Surrogate-model predictions

LaOF(001) (P4/nmm) on top of CdS(10-10) (P63mc); ML-estimated r2SCAN+rVV10; work of separation 0.71 J/m²
Nb5Si3(100) (I4/mcm) on top of Nb3Si(100) (P42/n); ML-estimated r2SCAN+rVV10; work of separation 5 J/m²
ZrN(100) (Fm-3m) on top of NbSb2(20-1) (C2/m); ML-estimated r2SCAN+rVV10; work of separation 1.57 J/m²
Rb2Se(110) (Fm-3m) on top of Ga2O3(100) (C2/m); ML-estimated r2SCAN+rVV10; work of separation 0.71 J/m²
InGaO3(0001) (P63/mmc) on top of C(111) (Fd-3m); ML-estimated r2SCAN+rVV10; work of separation 2.9 J/m²
PtIn2(111) (Fm-3m) on top of Ca(100) (Fm-3m); ML-estimated r2SCAN+rVV10; work of separation 1.86 J/m²
Zr(10-11) (P63/mmc) on top of NbGa3(001) (I4/mmm); ML-estimated r2SCAN+rVV10; work of separation 3.46 J/m²
Co2MnAl(111) (Fm-3m) on top of PrMg(110) (Pm-3m); ML-estimated r2SCAN+rVV10; work of separation 3.21 J/m²
TiB(001) (Pnma) on top of BaZrO3(100) (Pm-3m); ML-estimated r2SCAN+rVV10 (remark: this method failed a lab check: work of separation); work of separation 3.29 J/m²
interface between Pd(111) and rock salt-type LiF(110); ML-estimated r2SCAN+rVV10 (remark: this method failed a lab check: a work of adhesion's change between two substrates); work of separation 0.66 J/m²
Ni3S2(10-11) (R32) on top of GaP(110) (F-43m); ML-estimated r2SCAN+rVV10 (remark: this method failed a lab check: work of separation); work of separation 0.81 J/m²
RuB2(110) (Pmmn) on top of Mo(110) (Im-3m); ML-estimated r2SCAN+rVV10; work of separation 5.16 J/m²
PdHg(111) (P4/mmm) on top of Ir2P(100) (Fm-3m); ML-estimated r2SCAN+rVV10; work of separation 3.1 J/m²
I41/amd Zr9S2(001) on P63mc CdS(11-20); ML-estimated r2SCAN+rVV10 (remark: this method failed a lab check: work of separation); work of separation 2.77 J/m²
Hf3AlN(021) (Cmcm) on top of Mo(110) (Im-3m); ML-estimated r2SCAN+rVV10; work of separation 4.71 J/m²
Fm-3m TiN(100) on Pnma Co2Si(001); ML-estimated r2SCAN+rVV10; work of separation 2.4 J/m²
C(0001) (P63/mmc) on top of GeO2(10-10) (P3121); ML-estimated r2SCAN+rVV10 (remark: this method failed a lab check: work of separation); work of separation 0.3 J/m²
interface between Ga(010) and BaO-ended cubic perovskite-type BaSnO3(001); ML-estimated r2SCAN+rVV10 (remark: this method failed a lab check: a work of adhesion's change between two substrates); work of separation 0.93 J/m²
YSi2(10-11) (P6/mmm) on top of B6P(01-12) (R-3m); ML-estimated r2SCAN+rVV10 (remark: this method failed a lab check: work of separation); work of separation 2.23 J/m²
RbN3(001) (I4/mcm) on top of KLaO2(0001) (R-3m); ML-estimated r2SCAN+rVV10; work of separation 0.3 J/m²
CuAl2(101) (I4/mcm) on top of Ni2Ge(101) (Pnma); ML-estimated r2SCAN+rVV10; work of separation 3.09 J/m²
Fd-3m YRh2(111) on Cmcm NbB(111); ML-estimated r2SCAN+rVV10; work of separation 3.74 J/m²
Nb3Sn(110) (Pm-3n) on top of Co(10-11) (P63/mmc); ML-estimated r2SCAN+rVV10; work of separation 4.22 J/m²
Fm-3m Co2FeAl(110) on Ia-3 Pr2O3(110); ML-estimated r2SCAN+rVV10 (remark: this method failed a lab check: work of separation); work of separation 1.73 J/m²
P63/mmc TaS2(0001) on P63/mmc C(0001); ML-estimated r2SCAN+rVV10; work of separation 0.39 J/m²
R-3m Ti5Al2C3(0001) on P-3m1 MgBe2N2(0001); ML-estimated r2SCAN+rVV10 (remark: this method failed a lab check: work of separation); work of separation 3.34 J/m²
Li(110) (Im-3m) on top of CuInS2(110) (I-42d); ML-estimated r2SCAN+rVV10 (remark: this method failed a lab check: work of separation); work of separation 1.69 J/m²
TiSi(210) (Pnma) on top of SmRh(100) (Pm-3m); ML-estimated r2SCAN+rVV10; work of separation 3.83 J/m²
CaAgAs(10-10) (P-62m) on top of CdS(0001)A (P63mc); ML-estimated r2SCAN+rVV10; work of separation 1.28 J/m²
YSi(001) (Cmcm) on top of YSi2(10-11) (P6/mmm); ML-estimated r2SCAN+rVV10; work of separation 2.3 J/m²
Nb3Sn(110) (Pm-3n) on top of Ca4P2O(001) (I4/mmm); ML-estimated r2SCAN+rVV10 (remark: this method failed a lab check: work of separation); work of separation 2.09 J/m²
Pd(111) (Fm-3m) on top of AuSn4(010) (Ccce); ML-estimated r2SCAN+rVV10; work of separation 2.9 J/m²